# Surrogate-model predictions

With ML-RPBE, we obtain for the (001) surface of orthorhombic FeMn2Si6 (C222) an Ead of N using RPBE of -0.48 eV. Calculations on the (301) surface of Al12In3GaAs16 (P2/m) with ML-r2SCAN meta-GGA yield a DFT-r2SCAN CO adsorption energy of -0.72 eV. With ML-RPBE, we obtain for the (210) surface of Ta2O (Pbcm) an Ead of N using RPBE of -2.35 eV. Calculations on the (001) surface of tetragonal YAuSb2 (P4/nmm) with ML-RPBE yield an adsorption energy of CH3 calculated with the RPBE functional of 0.78 eV. With an ML model of the study of adsorption in HSE06+D4 (starting from r2SCAN+rVV10's structures), we obtain for the (130) surface of orthorhombic CaIrO3 (Pbam) a HSE06+D4 adsorption energy of hydrogen of -1.48 eV. With ML-r2SCAN meta-GGA, we obtain for the (10-10) surface of hexagonal LaPt4Cu (P-6m2) a DFT-r2SCAN CH3 adsorption energy of 0.01 eV. With ML-RPBE, we obtain for the (110) surface of cubic VWCrMn (F-43m) an Ead of H using RPBE of -0.81 eV. Calculations on the (112) surface of tetragonal GaLiSb2 (P4/nmm) with ML-r2SCAN meta-GGA yield an Ead of O using r²SCAN of -0.08 eV. Calculations on the (20-1) surface of monoclinic Ba2AlGe2 (C2/c) with ML-RPBE yield an Ead of H using RPBE of -0.21 eV. Calculations on the (10-1) surface of MnTc9As19Te (Pm) with ML-RPBE yield an adsorption energy of HCOO calculated with the RPBE functional of -0.78 eV. Calculations on the (110) surface of monoclinic CaTa2O6 (C2/m) with an ML model of the study of adsorption in HSE06+D4 (starting from r2SCAN's structures) yield an adsorption energy E_ads of CO calculated using HSE06 with the D4 dispersion correction of -0.40 eV. Calculations on the (001) surface of monoclinic SrAu4Zn (C2/m) with ML-r2SCAN meta-GGA yield a DFT-r2SCAN OH adsorption energy of -0.66 eV.